Estimates, from a fitted model

# ML-estimated band gap [eV]; ML-estimated Debye characteristic temperature [K]; ML-estimated melting point [kelvin]; ML-estimated highest zone-center phonon frequency [meV]
AsTeBr: 1.47 162 570 29.1
Y5In9S21: 1.80 283 1400 44.3
Sn0.13Ca0.87Se: 2.65 289 1800 26.8
Ge3SO4.2N1.8 (C2/c): 3.75 341 1000 138
Rb2Ag4Ge4Se9: 1.89 163 870 37.1
BaAg2SiS4: 2.40 223 1300 64.3
Cu1.45Ag0.55CdGeSe4: 1.23 218 1100 34.2
TiGeO3: 2.27 370 1200 91.6
Ca3S2O: 4.53 446 2400 42.9
RbTl3Te2: 0.82 106 830 14.6
AlI3N4: 3.40 146 540 200
Li0.06Na0.94NO3: 4.21 330 570 174
CaGe0.98Si0.02O3: 4.54 693 1800 101
Na6Cd0.92Hg0.08Se4: 2.48 224 1200 28.1
RbAg2BiS3: 1.54 163 940 39.5
Ga0.85In0.15V4Se8: 0.17 284 1400 41.2
Zn(BrO3)2: 4.87 244 540 109
As2Te2.97S0.03: 0.68 179 660 25.6
Lu2SiW2O9: 1.85 405 1900 118
Zn0.9Sn0.1Se (No. 225): 1.97 252 1300 26.8
Mg(TlO3)2: 2.12 333 1200 93.6
Cs3Sm(SbS4)2: 2.24 161 1000 52.5
MnF: 4.07 371 1400 40.0
In0.29Ga0.71P: 2.18 391 1400 46.0
potassium aluminum molybdate: 4.13 340 1200 123
Cu2CaWO6: 2.21 379 1700 110
CoSi2N4H2: 3.35 618 1200 292
Ba0.84Ca0.16O: 4.17 306 2100 41.1
Ag2Ga2SnSe6: 1.65 191 1000 34.0
Nd6MnSn2S14 (No. 143): 1.79 267 1600 46.5
RbBi3O0.05Se4.95: 0.49 150 990 24.4
NdH2BrO2: 5.30 309 980 289